# ML estimates for possibly hypothetical materials

1. 1L SnSe/RuAl(110) interface: ML-r2SCAN+rVV10 unrelaxed work of separation 2.7 J/m²
2. Tl2Pa3S8 (C2/m, No. 12): ML-r2SCAN+rVV10 formation energy -1.5 eV/atom
3. CrV7Si3AlO16 (R3m, No. 160): ML-HSE06 predicted band gap 1.6 eV
4. K3RbCu3TeAs3 (R-3m, No. 166): ML-r2SCAN and r2SCAN+rVV10 electronic permittivity 7.0